amorphous La0.6Ta0.4O1.9 on InGaAs2 by ML-r²SCAN with hybrid band edges (remark: a learned potential made the glass; this method failed a lab check) -> electron barrier height 2.79 eV
Ra4Sr3Ca2Pd3O15(103) surface (space group Immm) by ML-DFT (r2SCAN) -> γ_surf 1.12 J/m2
C10H12ClNO3S (space group P-1) by ML-r²SCAN+rVV10 -> bulk modulus 12.5 GPa
Pt3Mg gate electrode on amorphous SiO2 by ML-DFT (r2SCAN) (remark: a learned potential made the glass; this method failed a lab check) -> effective work function 4.11 eV
Tb3AgO6 (space group P-1) by ML-DFT (r2SCAN) -> static εr 15.6
CaLa on amorphous HfSiO4 by ML-DFT (r2SCAN) (remark: a learned potential made the glass; this method failed a lab check) -> effective work function 3.64 eV
Hf3InN(211) surface (space group Pm-3m) by ML-r²SCAN+rVV10 -> WF 3.71 eV
potassium wolframate (space group Pnma) by ML-hybrid DFT (HSE06) (remark: without LO-TO splitting) -> top zone-centre optical mode 973 1/cm
Ag2HgGeTe2S2 (space group C2), Mg interstitial by an ML model of the study of a defect (r²SCAN+rVV10, against HSE06's band edges) (remark: further charges may be stable) -> ΔHf of the defect at EF = E_VBM + Eg/2 in its most favorable growth limit 1.57 eV
CaCu2SnGeTe4 (space group R3m) by ML-DFT (r2SCAN) -> ion-clamped dielectric constant 20.5
Pt2CoAl (space group Pmma) by ML-DFT (r2SCAN) -> estimated VBM–CBM gap 0.00 eV
Na2NiSi4O10 (space group P-1) by ML-r²SCAN+U -> bulk modulus 58 GPa